Estimates for ideal, clean interfaces

Formula, Theory, Remark, Result
rhombohedral Ni3S2 (21-31) on a cubic NaBr (110) substrate, surrogate r²SCAN+rVV10, this method failed a lab check: work of separation, interface separation energy 0.4 J m⁻²
cubic PdCu3 (110) on a tetragonal Ta5Ge3 (110) substrate, surrogate r²SCAN+rVV10, -, interface separation energy 4.4 J m⁻²
I4/mmm WSi2(001) on F-43m AlSb(110), surrogate r²SCAN+rVV10, this method failed a lab check: work of separation, interface separation energy 1.6 J m⁻²
Cmcm YSi(001) on Fm-3m TbAs(100), surrogate r²SCAN+rVV10, -, interface separation energy 1.3 J m⁻²
tetragonal TaP (103) on an orthorhombic RbO (011) substrate, surrogate r²SCAN+rVV10, this method failed a lab check: work of separation, interface separation energy 0.5 J m⁻²
tetragonal Mo2N (100) on a B2 HoHg (100) substrate, surrogate r²SCAN+rVV10, -, interface separation energy 3.1 J m⁻²
film of CuAu (101) on NbO (110), surrogate r²SCAN+rVV10, "this method has passed no lab check, and failed one on pairs that react", work of interfacial separation per unit area 2.5 J m⁻²
cubic Ir (111) on a hexagonal Zr5Ge3 (0001) substrate, surrogate r²SCAN+rVV10, -, interface separation energy 4.2 J m⁻²
P63/mmc Ti(10-11) on Fm-3m ScB12(110), surrogate r²SCAN+rVV10, -, interface separation energy 5.7 J m⁻²
cubic ZrB12 (111) on a cubic Cu3Au (111) substrate, surrogate r²SCAN+rVV10, -, interface separation energy 3.8 J m⁻²
P-421m AgYTe2(101) on Pnma ThS2(001), surrogate r²SCAN+rVV10, -, interface separation energy 1.1 J m⁻²
orthorhombic BaAg2 (112) on an orthorhombic PtSi (100) substrate, surrogate r²SCAN+rVV10, -, interface separation energy 2.1 J m⁻²
I41/amd ScPO4(110) on Pna21 BeSiN2(100), surrogate r²SCAN+rVV10, -, interface separation energy 1 J m⁻²
Pm-3m HfIr3(110) on P42/mnm SnO2(110), surrogate r²SCAN+rVV10, this method failed a lab check: work of separation, interface separation energy 2.3 J m⁻²
hcp Er (0001) on a tetragonal Pr2O2Te (101) substrate, surrogate r²SCAN+rVV10, this method failed a lab check: work of separation, interface separation energy 1.4 J m⁻²
film of Ga (010) on MoN (0001), surrogate r²SCAN+rVV10, "this method has passed no lab check, and failed one on pairs that react", work of interfacial separation per unit area 2.1 J m⁻²